monolayer PtTe2 on a Pd(100) electrode
functional: ML-r2SCAN+rVV10 with HSE06 band edges
remark: this method failed a lab check
n-type Schottky barrier: 1.01 eV